{"compound": "KTaₓNb₁₋ₓO₃ (x = 0.5)–CaHfO₃ heterointerface, coherently strained to (001)-oriented SrZr₀.₂₅Hf₀.₇₅O₃", "method": "an ML model of a dielectric-dependent hybrid + SOC", "remark": "this method failed a lab check", "ΔE_c (second layer relative to the first layer) [eV]": 2.93}
{"compound": "β-Al₁.₂₅In₀.₂₅Ga₀.₅O₃–β-(AlₓGa₁₋ₓ)₂O₃ (x = 0.125) heterointerface, coherently strained to (001)-oriented β-AlGaO₃", "method": "an ML model of a dielectric-dependent hybrid + SOC", "remark": "this method failed a lab check", "ΔE_c (second layer relative to the first layer) [eV]": -0.44}
{"compound": "BiScO₃–KₓNa₁₋ₓTaO₃ (x = 0.5) heterointerface, coherently strained to (001)-oriented Ba₀.₅Sr₀.₅HfO₃", "method": "an ML model of a dielectric-dependent hybrid + SOC", "remark": "this method failed a lab check", "ΔE_c (second layer relative to the first layer) [eV]": -0.27}
{"compound": "PbTiO3/Ba0.5Sr0.5TiO3 on Sr0.5Ca0.5Zr0.75Ti0.25O3(001)", "method": "an ML model of a dielectric-dependent hybrid + SOC", "remark": "this method failed a lab check", "ΔE_c (second layer relative to the first layer) [eV]": 0.08}
{"compound": "LaAlₓSc₁₋ₓO₃ (x = 0.75)–BiGaₓSc₁₋ₓO₃ (x = 0.25) heterointerface, coherently strained to (001)-oriented SrHfO₃", "method": "an ML model of a dielectric-dependent hybrid + SOC", "remark": "this method failed a lab check", "ΔE_c (second layer relative to the first layer) [eV]": -1.58}
{"compound": "SrₓCa₁₋ₓHfO₃ (x = 0.5)–SrZrₓTi₁₋ₓO₃ (x = 0.25) heterointerface, coherently strained to (001)-oriented SrTiO₃", "method": "an ML model of a dielectric-dependent hybrid + SOC", "remark": "this method failed a lab check", "ΔE_c (second layer relative to the first layer) [eV]": -2.33}
{"compound": "β-Al0.75In0.25GaO3/β-Al0.75In0.5Ga0.75O3 on β-Ga2O3(010)", "method": "an ML model of a dielectric-dependent hybrid + SOC", "remark": "this method failed a lab check", "ΔE_c (second layer relative to the first layer) [eV]": -0.56}
{"compound": "SrZrO₃–PbSnO₃ heterointerface, coherently strained to (001)-oriented KTaO₃", "method": "an ML model of a dielectric-dependent hybrid + SOC", "remark": "this method failed a lab check", "ΔE_c (second layer relative to the first layer) [eV]": -1.81}